ML-HSE06 predicts that Ba<sub>6</sub>Fe<sub>5</sub>Re<sub>3</sub>Pb<sub>2</sub>S<sub>18</sub>O<sub>6</sub> (space group P31m) has a predicted electronic band gap of 1.32 eV. ML-HSE06 gives Li2AlTlTeS3 (space group P-1) a predicted electronic band gap of 2.00 eV. ML-HSE06 gives NaPtInO4 (space group P-1) a predicted electronic band gap of 3.27 eV. ML-HSE06 predicts that BaAl2S4 (space group I422) has a predicted electronic band gap of 4.72 eV. ML-HSE06 gives In<sub>9</sub>B<sub>3</sub>CF<sub>20</sub> (space group P2<sub>1</sub>) a predicted electronic band gap of 2.58 eV. ML-HSE06 gives C<sub>19</sub>H<sub>24</sub>Cl<sub>4</sub>O<sub>3</sub> (space group P1) a predicted electronic band gap of 4.95 eV. ML-HSE06 predicts that K<sub>3</sub>Cu<sub>2</sub>SrF<sub>9</sub> (space group P4/mmm) has a predicted electronic band gap of 3.29 eV. ML-HSE06 gives Ba(IO<sub>3</sub>)<sub>2</sub>·2H<sub>2</sub>O (space group P-1) a predicted electronic band gap of 5.08 eV.